Machine-learning estimates, not calculations

ML-r²SCAN+rVV10 run on cubic CdF2(110)/cubic Na2S(110) interface finished: interfacial work of separation = 1.1 J m⁻²